{"formula": "C₆H₁₆Cu₂Br₂O₁₂", "sg": "P2₁", "xc": "ML-r2SCAN+rVV10", "hole mass [m_e]": 9.5}
{"formula": "Cs2ZnF4", "sg": "I4/mmm", "xc": "ML-r2SCAN", "hole mass [m_e]": 2.85}
{"formula": "NbMo₂O₆", "sg": "Pc", "xc": "ML-r2SCAN+U", "hole mass [m_e]": 4.1}
{"formula": "Li₃Cr(PO₄)₂", "sg": "C2/m", "xc": "ML-r2SCAN", "hole mass [m_e]": 5.3}
{"formula": "NaLiSn₂Br₆", "sg": "R3", "xc": "ML-r2SCAN+rVV10", "hole mass [m_e]": 1.28}
{"formula": "ZrNO4", "sg": "C2/m", "xc": "ML-r2SCAN", "hole mass [m_e]": 4.1}
{"formula": "BeAg₄Sn₃F₁₄", "sg": "P2₁2₁2", "xc": "ML-r2SCAN", "hole mass [m_e]": 8.7}
{"formula": "Na₁₅ZnNi₇Hg₇F₄₅", "sg": "R3", "xc": "ML-r2SCAN", "hole mass [m_e]": 14.5}
{"formula": "Mg₂Ga₂O₅", "sg": "Pmma", "xc": "ML-r2SCAN", "hole mass [m_e]": 2.50}
{"formula": "KNaIrO₃", "sg": "C2/c", "xc": "ML-r2SCAN", "hole mass [m_e]": 4.9}
{"formula": "In₆Cu₆As₃P₂S₁₂", "sg": "P2₁2₁2₁", "xc": "ML-HSE06 with spin-orbit coupling where it matters, averaged at 300 K, over all directions", "mean hole mass in HSE06 [mₑ]": 1.78}
{"formula": "ZnGa₂SnAs₄", "sg": "I4̄2m", "xc": "ML-r2SCAN", "hole mass [m_e]": 0.35}
{"formula": "BaCaMgP₂", "sg": "Cmc2₁", "xc": "ML-r2SCAN+rVV10", "hole mass [m_e]": 0.60}
{"formula": "CaMgGeCl₆", "sg": "P4₂nm", "xc": "ML-r2SCAN+rVV10", "hole mass [m_e]": 1.84}
{"formula": "K₂SrPuO₄", "sg": "P2/m", "xc": "ML-r2SCAN", "hole mass [m_e]": 6.6}
{"formula": "PbMnO₃", "sg": "P1̄", "xc": "ML-r2SCAN", "hole mass [m_e]": 1.92}
{"formula": "Cs₃AsO₄", "sg": "Pnma", "xc": "ML-r2SCAN", "hole mass [m_e]": 13.6}
{"formula": "C₁₃H₈CuN₇O", "sg": "P2₁/c", "xc": "ML-r2SCAN+rVV10", "hole mass [m_e]": 5.2}
{"formula": "Mg₂OBr₂", "sg": "Ibam", "xc": "ML-r2SCAN, averaged at 300 K, over all directions", "mean hole mass [mₑ]": 1.97}
{"formula": "Rb₂CaThS₄", "sg": "P2/m", "xc": "ML-r2SCAN+rVV10", "hole mass [m_e]": 1.42}
{"formula": "C₂Cl₂CaO₄", "sg": "P4₃2₁2", "xc": "ML-r2SCAN+rVV10", "hole mass [m_e]": 9.8}
{"formula": "Y₂BiSbS₄O₂", "sg": "P4/nmm", "xc": "ML-r2SCAN+rVV10", "hole mass [m_e]": 0.188}
{"formula": "Ba₂GaNbO₆", "sg": "I4/m", "xc": "ML-r2SCAN", "hole mass [m_e]": 2.02}
{"formula": "CsCeMnSe₃", "sg": "Cmcm", "xc": "ML-r2SCAN+rVV10", "hole mass [m_e]": 32.1}
{"formula": "PbV₂O₇", "sg": "Pa3̄", "xc": "ML-r2SCAN+U", "hole mass [m_e]": 7.4}
{"formula": "SrPb(BO₃)₂", "sg": "R3̄", "xc": "ML-r2SCAN", "hole mass [m_e]": 3.20}
{"formula": "MgCd₂Be₃Te₆", "sg": "C2", "xc": "ML-HSE06 with spin-orbit coupling where it matters, averaged at 300 K, over all directions", "mean hole mass in HSE06 [mₑ]": 0.51}
{"formula": "Cs₃U₂SCl₁₀", "sg": "I4/mmm", "xc": "ML-r2SCAN+U", "hole mass [m_e]": 11.8}
{"formula": "PuNb₃H₂I₁₂F₆", "sg": "C222₁", "xc": "ML-r2SCAN+rVV10", "hole mass [m_e]": 2.25}
{"formula": "C₁₀H₁₄ClMnN₅O₅", "sg": "P1̄", "xc": "ML-r2SCAN+rVV10", "hole mass [m_e]": 22.4}
{"formula": "Pb3(BO3)2", "sg": "Pbam", "xc": "ML-r2SCAN", "hole mass [m_e]": 1.73}
{"formula": "Na₂MnCl₆", "sg": "R3̄", "xc": "ML-r2SCAN+U+rVV10", "hole mass [m_e]": 3.2}